Properties predicted by machine learning

* intermetallic Sc4RhPd3 (space group P4/mmm): ML-r²SCAN C33 170 GPa
* Sr9Zr6Ta20Te3Au2 (space group R-3m): ML-r²SCAN C33 103 GPa
* intermetallic Cs2SrZn6 (space group P6/mmm): ML-r²SCAN C33 28 GPa
* La3NiC2 (space group P63/mmc): ML-r²SCAN C33 92 GPa